Estimated by a model fitted to DFT

| formula | symmetry | case | method | remark | result |
|---|---|---|---|---|---|
| GaN | P63mc | Te migration by the vacancy mechanism, wurtzite, on N's site, paired with a vacancy of N, charge +4 | ML-estimated HSE06 | - | migration barrier 3.56 eV |
| indium oxide (In2O3) | #206 | Pd_i diffusion, bixbyite, q = +1 | surrogate r²SCAN | - | migration barrier 0.64 eV |
| hafnium oxide (HfO2) | #29 | N_O–Te_O complex | estimated HSE06 | shallow levels aren't counted | (+5/+3) thermodynamic transition level above the valence band edge 1.23 eV |
| HfZrO4 | Pc | Na on Hf's site next to Sc on Hf's site, an ordered alloy | estimated HSE06 | - | Eb (positive if bound) for Na_Hf′′′ + Sc_Hf′ → (Na_Hf–Sc_Hf)′′′′ -0.41 eV |